Values estimated by a neural network for possibly hypothetical materials (not simulated directly):

[ML-r²SCAN] La6Y3Al11NiIr2 in Imm2: energy width ΔE of the hyperbolic window = 0.000 eV
[ML-r²SCAN] Ca2HPd10Pt3 in Cmcm: energy width ΔE of the hyperbolic window = 0.000 eV
[ML-r²SCAN] Y6Al5Zn12Pt4Au18 in P-6m2: energy width ΔE of the hyperbolic window = 0.000 eV
[ML-r²SCAN] Zr-Al-Zn compound Zr3Al2Zn in P4/mmm: energy width ΔE of the hyperbolic window = 0.000 eV
[ML-r²SCAN] Y3Pt8Ni in R3m: energy width ΔE of the hyperbolic window = 0.000 eV
[ML-r²SCAN] Mg2Ir3Ge in R-3m: energy width ΔE of the hyperbolic window = 0.000 eV
[ML-r²SCAN] La5ZnPt3 in P63/mcm: energy width ΔE of the hyperbolic window = 0.000 eV
[ML-r²SCAN] Ca6Mn5Au3N4 (calcium manganese gold nitride) in P4/mmm: energy width ΔE of the hyperbolic window = 0.001 eV
[ML-r²SCAN] Sc-Rh-Ni compound Sc2RhNi3 in P6_3/mmc: energy width ΔE of the hyperbolic window = 0.000 eV
[ML-r²SCAN] Nb14PdGe in Cmmm: energy width ΔE of the hyperbolic window = 0.000 eV
[ML-r²SCAN] Mg5AuZn4 in P4/mmm: energy width ΔE of the hyperbolic window = 0.000 eV
[ML-r²SCAN] Ca2Cr2GeRuRh4 in P4/nmm: energy width ΔE of the hyperbolic window = 0.000 eV
[ML-r2SCAN+rVV10] Ba3LaS4 (barium lanthanum sulfide) in Cmmm: energy width ΔE of the hyperbolic window = 0.000 eV
[ML-r2SCAN+rVV10] CaSb3 (calcium antimonide) in C2/m: energy width ΔE of the hyperbolic window = 0.004 eV
[ML-r²SCAN] V5PtSi2 (vanadium platinum silicide) in I4/mcm: energy width ΔE of the hyperbolic window = 0.000 eV
[ML-r²SCAN] Ba2PdZn6C in R-3m: energy width ΔE of the hyperbolic window = 0.000 eV